compound; symmetry; method; shear modulus [GPa]
LiInOF2; Pnma, orthorhombic; ML-r2SCAN+rVV10; 39.7
Zr2TiB3; Immm, orthorhombic; ML-DFT-r2SCAN; 144
Zr2RuIn; P2/m, monoclinic; ML-DFT-r2SCAN; 46.4
Gd2LuYGe2O10; P-1; ML-DFT-r2SCAN; 60
HfAgIn; Pmmn; ML-DFT-PBEsol; 43.6
PtGaSe; P21/c; ML-DFT-r2SCAN; 60
AlF3 (aluminum fluoride); Pm-3m, cubic; ML-r2SCAN+U; 84
LuZrRu2; Fm-3m, cubic; ML-DFT-r2SCAN; 78
La2CoSi; P21/m, monoclinic; ML-DFT-r2SCAN; 19.0
Lu2In5Ag10Hg3; Amm2, orthorhombic; ML-DFT-PBEsol; 23.9
CsRb3Mg4F12; Cmcm, orthorhombic; ML-r2SCAN+rVV10; 34.9
Ga4Sn3Hg4W5; R-3m, rhombohedral; ML-DFT-r2SCAN; 27.0
CaHgPd2F8; P-1; ML-r2SCAN+rVV10; 19.7
Mg2Rh3In2; R-3m; ML-DFT-PBEsol; 45.8
SrOTiSe3; Cmcm, orthorhombic; ML-DFT-r2SCAN; 22.6
Cd2RaCrN4; C2/c; ML-DFT-r2SCAN; 34.3